These calculated values have been blurred a little, so none is exact

ferroelectric orthorhombic HfO2, one Zr atom in place of a host Hf atom directly beside the O vacancy
functional: approximate HSE06
stabilization energy of the pair in Zr_Hf(0) + v_O(-1) → Zr_Hf–v_O(-1): 0.22 eV